According to an ML model of a dielectric-dependent hybrid+SOC, Pb<sub>0.5</sub>Sr<sub>0.5</sub>SnO<sub>3</sub>/AgSb<sub>0.75</sub>Ta<sub>0.25</sub>O<sub>3</sub>, (001) orientation, at the in-plane lattice constant of SrHfO<sub>3</sub> (remark: this method failed a lab check) has a valence band offset of Sr<sub>0.5</sub>Pb<sub>0.5</sub>SnO<sub>3</sub> with respect to AgTa<sub>0.25</sub>Sb<sub>0.75</sub>O<sub>3</sub> of 0.0 eV.
According to an ML model of a dielectric-dependent hybrid+SOC, β-AlGa<sub>0.75</sub>In<sub>0.25</sub>O<sub>3</sub>/β-AlGa<sub>0.5</sub>In<sub>0.5</sub>O<sub>3</sub>, (010) orientation, at the in-plane lattice constant of β-Ga<sub>2</sub>O<sub>3</sub> (remark: this method failed a lab check) has a valence band offset of β-AlIn<sub>0.25</sub>Ga<sub>0.75</sub>O<sub>3</sub> with respect to β-AlIn<sub>0.5</sub>Ga<sub>0.5</sub>O<sub>3</sub> of 0.0 eV.
At the ML model of a dielectric-dependent hybrid+SOC level, SrZrO<sub>3</sub>/Y<sub>0.5</sub>La<sub>0.5</sub>LuO<sub>3</sub>, (001) orientation, at the in-plane lattice constant of SrSnO<sub>3</sub> (remark: this method failed a lab check) shows a valence band offset of SrZrO<sub>3</sub> with respect to La<sub>0.5</sub>Y<sub>0.5</sub>LuO<sub>3</sub> of -1.0 eV.
At the ML model of a dielectric-dependent hybrid+SOC level, β-Al<sub>0.5</sub>In<sub>0.25</sub>Ga<sub>1.25</sub>O<sub>3</sub>/β-AlGa<sub>0.75</sub>In<sub>0.25</sub>O<sub>3</sub>, (−201) orientation, at the in-plane lattice constant of β-Al<sub>1.5</sub>In<sub>0.5</sub>O<sub>3</sub> (remark: this method failed a lab check) shows a valence band offset of β-Al<sub>0.5</sub>In<sub>0.25</sub>Ga<sub>1.25</sub>O<sub>3</sub> with respect to β-AlIn<sub>0.25</sub>Ga<sub>0.75</sub>O<sub>3</sub> of 0.2 eV.
According to an ML model of a dielectric-dependent hybrid+SOC, Sr0.5Ca0.5HfO3/NaTa0.25Sb0.75O3 on SrHfO3(001) (remark: this method failed a lab check) has a valence band offset of Sr<sub>0.5</sub>Ca<sub>0.5</sub>HfO<sub>3</sub> with respect to NaTa<sub>0.25</sub>Sb<sub>0.75</sub>O<sub>3</sub> of -0.2 eV.
At the ML model of a dielectric-dependent hybrid+SOC level, LaScO<sub>3</sub>/Ag<sub>0.5</sub>K<sub>0.5</sub>TaO<sub>3</sub>, (001) orientation, at the in-plane lattice constant of SrTiO<sub>3</sub> (remark: this method failed a lab check) shows a valence band offset of LaScO<sub>3</sub> with respect to K<sub>0.5</sub>Ag<sub>0.5</sub>TaO<sub>3</sub> of -0.2 eV.
According to an ML model of a dielectric-dependent hybrid+SOC, Sr<sub>0.5</sub>Ba<sub>0.5</sub>TiO<sub>3</sub>/LaSc<sub>0.25</sub>Al<sub>0.75</sub>O<sub>3</sub>, (001) orientation, at the in-plane lattice constant of LaAlO<sub>3</sub> (remark: this method failed a lab check) has a valence band offset of Ba<sub>0.5</sub>Sr<sub>0.5</sub>TiO<sub>3</sub> with respect to LaAl<sub>0.75</sub>Sc<sub>0.25</sub>O<sub>3</sub> of 0.3 eV.
At the ML model of a dielectric-dependent hybrid+SOC level, LaScO<sub>3</sub>/SrGe<sub>0.5</sub>Sn<sub>0.5</sub>O<sub>3</sub>, (001) orientation, at the in-plane lattice constant of LaSc<sub>0.25</sub>In<sub>0.75</sub>O<sub>3</sub> (remark: this method failed a lab check) shows a valence band offset of LaScO<sub>3</sub> with respect to SrSn<sub>0.5</sub>Ge<sub>0.5</sub>O<sub>3</sub> of 0.2 eV.
According to an ML model of a dielectric-dependent hybrid+SOC, Y<sub>0.5</sub>La<sub>0.5</sub>InO<sub>3</sub>/Pb<sub>0.5</sub>Ca<sub>0.5</sub>HfO<sub>3</sub>, (001) orientation, at the in-plane lattice constant of PbSnO<sub>3</sub> (remark: this method failed a lab check) has a valence band offset of La<sub>0.5</sub>Y<sub>0.5</sub>InO<sub>3</sub> with respect to Ca<sub>0.5</sub>Pb<sub>0.5</sub>HfO<sub>3</sub> of -0.8 eV.
According to an ML model of a dielectric-dependent hybrid+SOC, KNbO<sub>3</sub>/Sr<sub>0.5</sub>Pb<sub>0.5</sub>Hf<sub>0.5</sub>Ti<sub>0.5</sub>O<sub>3</sub>, (001) orientation, at the in-plane lattice constant of BaTi<sub>0.25</sub>Ge<sub>0.75</sub>O<sub>3</sub> (remark: this method failed a lab check) has a valence band offset of KNbO<sub>3</sub> with respect to Sr<sub>0.5</sub>Pb<sub>0.5</sub>Hf<sub>0.5</sub>Ti<sub>0.5</sub>O<sub>3</sub> of -1.0 eV.
According to an ML model of a dielectric-dependent hybrid+SOC, LaScO<sub>3</sub>/KTaO<sub>3</sub>, (001) orientation, at the in-plane lattice constant of PbHf<sub>0.25</sub>Ti<sub>0.75</sub>O<sub>3</sub> (remark: this method failed a lab check) has a valence band offset of LaScO<sub>3</sub> with respect to KTaO<sub>3</sub> of 0.1 eV.
At the ML model of a dielectric-dependent hybrid+SOC level, β-Ga<sub>0.75</sub>Al<sub>1.25</sub>O<sub>3</sub>/β-Ga<sub>2</sub>O<sub>3</sub>, (010) orientation, at the in-plane lattice constant of β-Al<sub>0.25</sub>Ga<sub>1.75</sub>O<sub>3</sub> (remark: this method failed a lab check) shows a valence band offset of β-Al<sub>1.25</sub>Ga<sub>0.75</sub>O<sub>3</sub> with respect to β-Ga<sub>2</sub>O<sub>3</sub> of -0.1 eV.
At the ML model of a dielectric-dependent hybrid+SOC level, β-Al<sub>1.25</sub>In<sub>0.25</sub>Ga<sub>0.5</sub>O<sub>3</sub>/β-Ga<sub>1.5</sub>Al<sub>0.5</sub>O<sub>3</sub>, (010) orientation, at the in-plane lattice constant of β-Al<sub>1.25</sub>Ga<sub>0.75</sub>O<sub>3</sub> (remark: this method failed a lab check) shows a valence band offset of β-Al<sub>1.25</sub>In<sub>0.25</sub>Ga<sub>0.5</sub>O<sub>3</sub> with respect to β-Al<sub>0.5</sub>Ga<sub>1.5</sub>O<sub>3</sub> of -0.2 eV.
According to an ML model of a dielectric-dependent hybrid+SOC, PbTi<sub>0.5</sub>Sn<sub>0.5</sub>O<sub>3</sub>/YScO<sub>3</sub>, (001) orientation, at the in-plane lattice constant of NdScO<sub>3</sub> (remark: this method failed a lab check) has a valence band offset of PbSn<sub>0.5</sub>Ti<sub>0.5</sub>O<sub>3</sub> with respect to YScO<sub>3</sub> of 0.8 eV.
At the ML model of a dielectric-dependent hybrid+SOC level, β-Ga<sub>1.25</sub>Al<sub>0.75</sub>O<sub>3</sub>/β-Al<sub>0.75</sub>In<sub>0.5</sub>Ga<sub>0.75</sub>O<sub>3</sub>, (001) orientation, at the in-plane lattice constant of β-Al<sub>0.75</sub>In<sub>0.25</sub>GaO<sub>3</sub> (remark: this method failed a lab check) shows a valence band offset of β-Al<sub>0.75</sub>Ga<sub>1.25</sub>O<sub>3</sub> with respect to β-Al<sub>0.75</sub>In<sub>0.5</sub>Ga<sub>0.75</sub>O<sub>3</sub> of -0.2 eV.
According to an ML model of a dielectric-dependent hybrid+SOC, β-AlGa<sub>0.75</sub>In<sub>0.25</sub>O<sub>3</sub>/β-Al<sub>1.25</sub>In<sub>0.5</sub>Ga<sub>0.25</sub>O<sub>3</sub>, (010) orientation, at the in-plane lattice constant of β-Al<sub>0.75</sub>In<sub>0.5</sub>Ga<sub>0.75</sub>O<sub>3</sub> (remark: this method failed a lab check) has a valence band offset of β-AlIn<sub>0.25</sub>Ga<sub>0.75</sub>O<sub>3</sub> with respect to β-Al<sub>1.25</sub>In<sub>0.5</sub>Ga<sub>0.25</sub>O<sub>3</sub> of 0.1 eV.